# Properties predicted by machine learning for known or invented materials (not first-principles results)

| Formula | Space group | Theory | Energy of the lowest plasmon mode [eV] |
|---|---|---|---|
| Ca$_{8}$AlNi$_{7}$Sn$_{32}$ | No. 63 | ML-r²SCAN | 13.6 |
| Sc$_{3}$SiSb | No. 139 | ML-r²SCAN | 15.6 |
| Sc5W2Mo5 | C2/m | ML-r²SCAN | 11.9 |
| ScPdCuFe | No. 187 | ML-r²SCAN | 11.1 |
| Ba2PdZr3In4 | P-4m2 | ML-r²SCAN | 11.5 |
| Ba$_{4}$GaAl$_{3}$ | No. 25 | ML-r²SCAN | 9.2 |
| ScTaS$_{3}$ | No. 221 | ML-r²SCAN | 17.5 |
| VCoIn | No. 65 | ML-r²SCAN | 14.2 |
| NiScPdSi | P63mc | ML-r²SCAN | 15.4 |
| Sr$_{2}$In$_{8}$Ga | No. 123 | ML-r²SCAN | 11.1 |
| La$_{6}$Mn$_{5}$Au | No. 71 | ML-r²SCAN | 11.1 |
| Ni$_{2}$Zn$_{3}$Ge | No. 26 | ML-r²SCAN | 15.5 |